Surrogate-model predictions

[estimated HSE06] monoclinic HfO2, Cd_Hf-Be_i complex (remark: shallow levels aren't counted): depth of the +2/+1 level below the CBM = 5.21 eV